Machine-learning estimates, not calculations

{"compound": "face-centered cubic Pt(100)/hexagonal Cd(10-11)", "method": "surrogate r2SCAN+rVV10", "separation work [J/m2]": 3.81}